Predictions of a model fitted to DFT for known or invented materials (not calculations)

A dilute solid solution of tungsten in bismuth in R-3m was studied in ML-r²SCAN+rVV10, where its solution enthalpy referenced to the pure solute element equals 3.96 eV.
the a-ZrO2–MoMg interface was studied in ML-r²SCAN (remark: a learned potential made the glass), where its rigid work of separation equals 2.09 J/m².
SiAlZrON glass (33.5 at.% Si, 3.1 at.% Al, 2.3 at.% Zr, 30.5 at.% O and 30.5 at.% N) was studied in ML-r²SCAN (remark: a learned potential made the glass), where its total dielectric constant (electronic + ionic) equals 7.28.
amorphous Si82Fe18 oxynitride with 50% N was studied in ML-r²SCAN+rVV10 (remark: a learned potential made the glass), where its formation energy per atom (E_form) equals -1.81 eV per atom.
CuAu(101) in contact with polar orthorhombic hafnia-type ZrO2(110) was studied in ML-r²SCAN+rVV10 with HSE06 band edges, where its E_c − E_F at the interface equals 2.48 eV.
The (111) surface of Al9V2Ni36Mo4 in Im-3m was studied in ML-r²SCAN, where its surface energy γ equals 2.32 J/m².
Sb on the Te site in ordered ZnTe0.5Se0.5 in R3m was studied in an ML model of the study of a defect (r²SCAN+rVV10, against HSE06's band edges, with one trapped carrier's self-interaction removed) (remark: further charges may be stable), where its mid-gap defect formation energy in the most favourable chemical-potential limit equals 0.48 eV.
Within ML-r²SCAN with HSE06's shift, silicon aluminum yttrium oxide glass (Al/(Si+Al+Y) = 0.4, Y/(Si+Al+Y) = 0.1) (remark: a learned potential made the glass; this method failed a lab check) is found to have a predicted optical band gap (Tauc) of 6.47 eV.
tin silicon tungsten oxide glass (Si/(Sn+Si+W) = 0.11, W/(Sn+Si+W) = 0.08) was studied in ML-r²SCAN+rVV10 (remark: a learned potential made the glass), where its Young's modulus (Y) equals 109 GPa.
V16C5Ga3 in R-3m was studied in ML-r²SCAN, where its shear modulus μ equals 100 GPa.
O on the As site in strontium gallium arsenide SrGa2As2 in P2/m (growth conditions giving the lowest defect formation energy) was studied in ML-r²SCAN with HSE06 band edges (remark: further charges may be stable), where its defect formation energy with E_F halfway between the VBM and CBM equals 2.04 eV.
PrBr3(10-10) covered by TiTc(100) was studied in ML-r²SCAN+rVV10 with HSE06 band edges (remark: this method failed a lab check; 4f levels left out), where its E_c − E_F at the interface equals 0.88 eV.
Within ML-r²SCAN, IrPt4 intermetallic in P2/m is found to have a predicted band gap of 0.00 eV.
Within ML-r²SCAN+rVV10, Ti–Ni–S glass (46 at.% Ti, 6 at.% Ni and 48 at.% S) (remark: a learned potential made the glass) is found to have a Young's modulus (Y) of 111 GPa.
Within ML-r²SCAN+rVV10 with HSE06 band edges, Ni(001) on ZnO(10−10) (wurtzite structure) is found to have an E_c − E_F at the interface of 0.25 eV.
Within ML-r²SCAN, a neutral Au vacancy defect in lanthanum gold silicide La2Au2Si in C2/c (Au-rich conditions) is found to have a formation energy E_f of 1.73 eV.